# Machine-learning estimates for materials that may not exist (not first-principles results)

hexagonal RbB4CN3 in P63/mmc, #194 | ML-r2SCAN | average volume per atom 13.6 A^3/atom
tetragonal ZnAg2P2O7 in P42/mnm, #136 | ML-r2SCAN | average volume per atom 13.3 A^3/atom